Predictions of a model fitted to DFT for real and hypothetical materials (not simulated directly)

Calculations on glassy niobium titanium barium silicon oxide (Nb0.63Ti0.15Ba0.14Si0.08O2.175) with ML-r2SCAN (remark: a learned potential made the glass) yield a total dielectric constant (electronic + ionic) of 20.6.
With ML-r2SCAN, we obtain for amorphous Ga22Sb35Se43 (remark: a learned potential made the glass) a total dielectric constant (electronic + ionic) of 23.7.
Calculations on glassy S-Sb-As-Si (28 at.% Sb, 20 at.% As and 19 at.% Si, balance S) with ML-r2SCAN (remark: a learned potential made the glass) yield a total dielectric constant (electronic + ionic) of 14.3.
With ML-r2SCAN, we obtain for amorphous Ti22Si12S41Te25 (remark: a learned potential made the glass) a total dielectric constant (electronic + ionic) of 15.2.
Calculations on glassy bismuth aluminum magnesium zirconium oxide (Bi0.5Al0.29Mg0.11Zr0.1O1.495) with ML-r2SCAN (remark: a learned potential made the glass) yield a total dielectric constant (electronic + ionic) of 19.4.
Calculations on glassy Ge-Te-In-Se (24 at.% Te, 23 at.% In and 16 at.% Se, balance Ge) with ML-r2SCAN (remark: a learned potential made the glass) yield a total dielectric constant (electronic + ionic) of 28.5.
With ML-r2SCAN, we obtain for amorphous Al65Ni35 oxide (remark: a learned potential made the glass) a total dielectric constant (electronic + ionic) of 9.7.
Calculations on amorphous Si42Hf37Nb21 oxynitride with 47% N with ML-r2SCAN (remark: a learned potential made the glass) yield a total dielectric constant (electronic + ionic) of 16.2.
With ML-r2SCAN, we obtain for amorphous Si20Ge26S43Te11 (remark: a learned potential made the glass) a total dielectric constant (electronic + ionic) of 10.5.
With ML-r2SCAN, we obtain for glassy SiLaON (35.7 at.% Si, 1.9 at.% La, 38.7 at.% O and 23.7 at.% N) (remark: a learned potential made the glass) a total dielectric constant (electronic + ionic) of 6.58.
With ML-r2SCAN, we obtain for glassy SiAlON (33 at.% Si, 8.8 at.% Al, 16.3 at.% O and 41.9 at.% N) (remark: a learned potential made the glass) a total dielectric constant (electronic + ionic) of 8.1.
Calculations on glassy hafnium tantalum tungsten oxide (Hf0.64Ta0.28W0.08O2.22) with ML-r2SCAN (remark: a learned potential made the glass) yield a total dielectric constant (electronic + ionic) of 17.8.
Calculations on glassy Se-Te-Ge (26 at.% Te and 10 at.% Ge, balance Se) with ML-r2SCAN (remark: a learned potential made the glass) yield a total dielectric constant (electronic + ionic) of 14.6.
With ML-r2SCAN, we obtain for glassy tellurium zinc oxide (Te0.63Zn0.37O1.63) (remark: a learned potential made the glass) a total dielectric constant (electronic + ionic) of 17.3.
Calculations on glassy silicon lanthanum calcium oxide (Si0.48La0.43Ca0.09O1.695) with ML-r2SCAN (remark: a learned potential made the glass) yield a total dielectric constant (electronic + ionic) of 13.5.
With ML-r2SCAN, we obtain for glassy Ge-N (12 at.% N, balance Ge, 2.456 g/cm3) (remark: a learned potential made the glass) a total dielectric constant (electronic + ionic) of 22.7.